Sr3Hf on amorphous Al2O3 with 4.5 O/nm² between them by ML-r2SCAN (remark: a learned potential made the glass; this method failed a lab check) → effective work function (EWF) 3.13 eV
largely disordered Pb3Pt–amorphous HfO2 interface, with 2 interfacial O atoms per nm² by ML-r2SCAN (remark: a learned potential made the glass; this method failed a lab check) → effective work function (EWF) 4.64 eV
Ti3Ba–amorphous Al2O3 interface by ML-r2SCAN (remark: a learned potential made the glass; this method failed a lab check) → effective work function (EWF) 3.22 eV
TiPt–amorphous HfO2 interface by ML-r2SCAN (remark: a learned potential made the glass; this method failed a lab check) → effective work function (EWF) 3.78 eV
Sn3Pt–amorphous SiO2 interface by ML-r2SCAN (remark: a learned potential made the glass; this method failed a lab check) → effective work function (EWF) 4.19 eV
OsIr on amorphous Al2O3 by ML-r2SCAN (remark: a learned potential made the glass; this method failed a lab check) → effective work function (EWF) 4.79 eV
TaRh on amorphous HfO2 by ML-r2SCAN (remark: a learned potential made the glass; this method failed a lab check) → effective work function (EWF) 3.95 eV
crystalline Nb3Au–amorphous HfSiO4 interface by ML-r2SCAN (remark: a learned potential made the glass; this method failed a lab check) → effective work function (EWF) 4.16 eV
Be3Hf–amorphous HfO2 interface by ML-r2SCAN (remark: a learned potential made the glass; this method failed a lab check) → effective work function (EWF) 3.57 eV
crystalline Ir3AlC4–amorphous ZrO2 interface by ML-r2SCAN (remark: a learned potential made the glass; this method failed a lab check) → effective work function (EWF) 4.28 eV
La3Mg–amorphous ZrO2 interface, with 4.5 interfacial O atoms per nm² by ML-r2SCAN (remark: a learned potential made the glass; this method failed a lab check) → effective work function (EWF) 3.49 eV
Sn3Pt–amorphous Al2O3 interface by ML-r2SCAN (remark: a learned potential made the glass; this method failed a lab check) → effective work function (EWF) 4.30 eV
V3Rh–amorphous ZrO2 interface by ML-r2SCAN (remark: a learned potential made the glass; this method failed a lab check) → effective work function (EWF) 4.05 eV
Al3Ta–amorphous SiO2 interface by ML-r2SCAN (remark: a learned potential made the glass; this method failed a lab check) → effective work function (EWF) 3.98 eV
Bi3Fe–amorphous HfO2 interface, with 4.5 interfacial O atoms per nm² by ML-r2SCAN (remark: a learned potential made the glass; this method failed a lab check) → effective work function (EWF) 4.85 eV
Ru3Tc on amorphous ZrO2 by ML-r2SCAN (remark: a learned potential made the glass; this method failed a lab check) → effective work function (EWF) 4.40 eV